{"formula": "Rh5Ni2Al", "sg": "Amm2, no. 38", "xc": "ML-r2SCAN", "predicted energy band gap [eV]": 0.0}
{"formula": "Pd(111)/TiO2(110) (rutile structure) stack", "xc": "ML-r2SCAN+rVV10 with HSE06 band edges", "n-type Schottky barrier [eV]": 0.7}
{"formula": "Gd3Si5 on β-Ga2O3(100)", "xc": "ML-r2SCAN", "interfacial energy γ [J/m^2]": -2.9}
{"formula": "melt-quenched amorphous Al0.75W0.25O0.71N0.77", "xc": "ML-r2SCAN", "remark": "a learned potential made the glass", "static relative permittivity": 12}
{"formula": "Se14H20O4", "sg": "P-1, no. 2", "xc": "ML-HSE06", "predicted energy band gap [eV]": 2.2}
{"formula": "ZnAl4Ge2O10(OH)2", "sg": "Cc, no. 9", "xc": "ML-r2SCAN", "bulk modulus B_0 [GPa]": 141}
{"formula": "Pb2CdI6", "sg": "P-4n2", "case": "(111) surface", "xc": "ML-r2SCAN+rVV10", "E_surf [J/m^2]": 0.2}
{"formula": "ZrMnZn17", "sg": "R3m, no. 160", "xc": "ML-r2SCAN", "bulk modulus B_0 [GPa]": 98}